Estimates, from a fitted model

# ML-estimated Debye temperature θ_D [K]; ML-estimated formation enthalpy [eV atom⁻¹]
SbBrSe2 = 149, -0.31
Re0.8In0.2 = 291, 0.11
CaAu4P12 = 308, -0.26
LaGe3W = 254, -0.48
LaGa4Co = 330, -0.51
I4/mmm SrO2Si2 = 432, -2.0
Eu3PdSb5 = 190, -1.0
Pr0.98Bi0.0162Sb0.7938Te1.21 = 216, -1.3